Rough figures, taken from calculations and perturbed at random.

For a defect pair of substitutional B on the Mg site and substitutional N on the O site in periclase (MgO), the approximate HSE metastable trap depth E_c − E_t (3+/2+) is 4.79 eV.
Result for a defect pair of substitutional C on the N site and substitutional P on the Si site in beta-Si3N4 (remark: some electrons of C_N–P_Si(-4) may be the host's own; C_N–P_Si(-4) may not be converged), approximate HSE level, metastable trap depth E_c − E_t (3-/4-): about 0.7 eV.
In the case of N on O's site next to a vacancy of La in rhombohedral LaAlO3 (R-3c), the metastable trap depth E_c − E_t (1-/2-) from approximate HSE is about 3.64 eV.
At the approximate HSE level, the metastable trap depth E_c − E_t (1-/2-) for a defect pair of substitutional F on the O site and substitutional Zn on the Al site in α-Al2O3 (R-3c, no. 167) is about 1.8 eV.
What does approximate HSE give for the metastable trap depth E_c − E_t (3+/2+) of a defect pair of a substitutional Bi dopant and the Si self-interstitial in diamond cubic Si (Fd-3m, no. 227)? about 0.87 eV.
Question: For a defect pair of a substitutional Be dopant and the C self-interstitial in diamond (C) (remark: Be_C–C_i(0) has rearranged away from the named sites), what is the metastable trap depth E_c − E_t (0/1-) in approximate HSE? Answer: 1.19 eV.
Next is a silicon divacancy in 3C-SiC (F-43m, no. 216) (remark: v_Si–v_Si(-2) can rearrange into a lower defect), where approximate HSE puts the metastable trap depth E_c − E_t (1-/2-) at 0.41 eV.
The approximate HSE result for the metastable trap depth E_c − E_t (5+/4+) of C on O's site next to a vacancy of O in bixbyite In2O3 (Ia-3) (remark: the host may rearrange around C_O–v_O(+4)) is about 1.49 eV.
If you need the metastable trap depth E_c − E_t (1+/0) for a defect pair of substitutional Si on the Al site and substitutional Te on the As site in B3 AlAs, approximate HSE gives 1.3 eV.
The metastable trap depth E_c − E_t (1-/2-) that approximate HSE assigns to a defect pair of substitutional C on the B site and substitutional S on the N site in B1 N1 (F-43m, no. 216) (remark: C_B–S_N(-2) can rearrange into a lower defect; C_B–S_N(-2) has rearranged away from the named sites; C_B–S_N can rearrange into a lower defect) is about -0.01 eV.
Approximate HSE predicts the metastable trap depth E_c − E_t (2+/1+) for a defect pair of substitutional C on the O site and substitutional Y on the Hf site in polar orthorhombic HfO2 (Pca2_1, no. 29) to be about 3.2 eV.
For the metastable trap depth E_c − E_t (3+/2+) of a defect pair of substitutional N on the O site and an O vacancy defect in Ga1 In1 O4 Zn1 (P2/m, no. 10, ordered alloy structure), approximate HSE yields 2.63 eV.
Our approximate HSE estimate of the metastable trap depth E_c − E_t (1+/0) for a defect pair of substitutional Si on the Ga site and substitutional Te on the P site in cubic GaP is 0.75 eV.
The short answer is that the approximate HSE metastable trap depth E_c − E_t (3-/4-) for a defect pair of substitutional Sn on the Hf site and substitutional Sn on the Hf site in monoclinic HfO2 (P2_1/c, no. 14) (remark: some electrons of Sn_Hf–Sn_Hf(-4) may be the host's own; the host may rearrange around Sn_Hf–Sn_Hf(-4)) is about 1.25 eV.
For a defect pair of an O vacancy defect and interstitial H in o-HfO2 (Pca2_1, no. 29), the metastable trap depth E_c − E_t (2-/3-) expected from approximate HSE is about 0.9 eV.
In approximate HSE, the metastable trap depth E_c − E_t (1-/2-) associated with a defect pair of substitutional Ca on the Zr site and substitutional Ge on the Zr site in monoclinic ZrO2 (P2_1/c, no. 14) is about 3.8 eV.
